crystal, theory, remark, density [g/cc]
amorphous silicon zirconium calcium boron oxide (Si0.75Zr0.12Ca0.07B0.06O1.9), ML-r²SCAN+rVV10, a learned potential made the glass, 2.59